FeVSb₆ (#187) by ML-r2SCAN → ε_2^inter(1.25 eV) 31.1
TlAcSe₂ (#166) by ML-r2SCAN+rVV10 → v_l 3.00 km s⁻¹
RbAg₂ICl₂ (#11) by ML-r2SCAN+rVV10 shifted to the HSE06 gap → threshold energy for direct absorption of 10 per micrometer 4.48 eV
TlInF₆ (#163), at a temperature of 300 K by ML-r2SCAN+U → isochoric heat capacity Cv 2.45 MJ/(m³ K)
MgNi₄O₈ (#5) by ML-HSE06 → reflectivity below the band gap 0.188
La₂NiSnO₆ (#156) by ML-r2SCAN+U → largest local spin moment inside an integration sphere 1.70 Bohr magnetons
Nb₄N₃ (#160) by ML-r2SCAN → σ_abs/V for a small spherical nanoparticle in water at λ = 700–1350 nm 3.95 μm²/μm³
CsAg2I3 (P21) by ML-r2SCAN+rVV10 → VB1–VB2 splitting 0.006 eV